Machine-learning estimates, not calculations

## C [Fd-3m], Ag on C's site next to interstitial H
ML-HSE results
binding energy of the complex (positive = bound) for (Ag_C–H_i) (q = 0) from Ag_C (q = 0) + H_i (q = 0): 3.53 eV

## wurtzite GaN [P63mc], S on N's site next to Ti on Ga's site
ML-estimated HSE results
binding energy of the complex (positive = bound) for EF at the CBM: 0.29 eV

## alpha-alumina [R-3c], Cd_Al–Sn_Al
ML-estimated HSE results
binding energy of the complex (positive = bound) for (Cd_Al–Sn_Al) (q = 0) from Cd_Al (q = -1) + Sn_Al (q = +1): 0.59 eV

## cubic indium oxide, Zr_In–Cl_i
ML-estimated HSE results
binding energy of the complex (positive = bound) for neutral pair from neutral constituents: -0.17 eV